Estimates for ideal, clean interfaces

Compound, Functional, Remark, Ideal work of separation [J/m²]
monoclinic HfO2(10-1) with an orthorhombic NiGe(011) overlayer, surrogate r²SCAN+rVV10, this method failed a lab check: work of separation, 1.16
orthorhombic WP2(111) with a tetragonal In(001) overlayer, surrogate r²SCAN+rVV10, -, 1.66
tetragonal CaMoO4(101) with a tetragonal SrZnF4(101) overlayer, surrogate r²SCAN+rVV10, -, 1.54
R32 Ni3Se2(01-12) on I41md NbAs(101), surrogate r²SCAN+rVV10, -, 2.2
cubic HfRu(110) with a monoclinic Pd7Se2(001) overlayer, surrogate r²SCAN+rVV10, -, 3.72
Fm-3m Ag(100) on I4/m Ba2CaWO6(110), surrogate r²SCAN+rVV10, this method failed a lab check: work of separation, 0.82
tetragonal TmOI(001) with a hexagonal Sr(10-11) overlayer, surrogate r²SCAN+rVV10, this method failed a lab check: work of separation, 0.77
rhombohedral NaErS2(10-11) with a trigonal CaZn2P2(10-11) overlayer, surrogate r²SCAN+rVV10, -, 0.67
I41/amd Sn(101) on Pnma SrCaSi(100), surrogate r²SCAN+rVV10, this method failed a lab check: work of separation, 1.48
Cmcm BaZnOS(110) on P3121 BaZnO2(10-10), surrogate r²SCAN+rVV10, -, 2.05
orthorhombic MgB4(100) with a tetragonal Cs2HgO2(101) overlayer, surrogate r²SCAN+rVV10, -, 1.25
Ibam SiSe2(010) on F-43m TiNiSn(110), surrogate r²SCAN+rVV10, -, 1.12
Ni(111) on B2O3(01−11) (trigonal boria structure), surrogate r²SCAN+rVV10, this method failed a lab check: a work of adhesion's change between two substrates, 0.64
trigonal IrGe4(10-11) with an orthorhombic TaB(010) overlayer, surrogate r²SCAN+rVV10, -, 3.94
tetragonal CuInS2(101) with a hexagonal Ta2GaC(0001) overlayer, surrogate r²SCAN+rVV10, this method failed a lab check: work of separation, 3.19
rhombohedral MoB2(10-11) with a cubic Au(110) overlayer, surrogate r²SCAN+rVV10, -, 3
orthorhombic NiGe(001) with a rhombohedral PtCoO2(0001) overlayer, surrogate r²SCAN+rVV10, -, 4.52
orthorhombic SrRuO3(010) with a tetragonal NbIr(101) overlayer, surrogate r²SCAN+rVV10, -, 4.01
P4/nmm InBi(001) on I4/mmm TiAl3(001), surrogate r²SCAN+rVV10, -, 1.42
cubic SrMg(100) with a cubic Ir2P(100) overlayer, surrogate r²SCAN+rVV10, -, 3.68
Pnma SrRuO3(100) on Fm-3m Pt(110), surrogate r²SCAN+rVV10, -, 2.8
tetragonal TiAl3(001) with a cubic LaMg(100) overlayer, surrogate r²SCAN+rVV10, -, 2.54
P4/mmm FePd(001) on P213 CoSi(100), surrogate r²SCAN+rVV10, -, 4.49
Pm-3m YbIn(110) on Fm-3m Ag(111), surrogate r²SCAN+rVV10, -, 1.98
P4/mmm Ba2Nb5O9(001) on R-3m KSmS2(10-14), surrogate r²SCAN+rVV10, this method failed a lab check: work of separation, 1.28
hexagonal V2AlC(0001) with a cubic V(110) overlayer, surrogate r²SCAN+rVV10, -, 5.52
orthorhombic Sr3SiO(010) with a tetragonal In(101) overlayer, surrogate r²SCAN+rVV10, this method failed a lab check: work of separation, 1.2
cubic BaSnO3(110) with a monoclinic Nb2Se3(10-1) overlayer, surrogate r²SCAN+rVV10, this method failed a lab check: work of separation, 0.87
cubic LaH2(111) with a cubic HoAs(100) overlayer, surrogate r²SCAN+rVV10, -, 1.16
trigonal La2O2Se(01-11) with a cubic TmN(100) overlayer, surrogate r²SCAN+rVV10, -, 0.81
trigonal Hf2N2S(0001) with a hexagonal InN(0001)A overlayer, surrogate r²SCAN+rVV10, -, 2.05
tetragonal CaCrO4(100) with a rhombohedral YI3(0001) overlayer, surrogate r²SCAN+rVV10, -, 0.27